Machine-learning estimates, not calculations

ML-estimated r²SCAN+rVV10 run on IrGe (011) (Pnma)/CoSi2 (110) (Fm-3m) interface finished: work of separation = 3.22 J/m²